crystal & symmetry & case & theory & vacuum work function [eV] \\
\hline
Pt3CSn4 & P-3m1 & (01-11) surface & ML-r²SCAN & 4.52 \\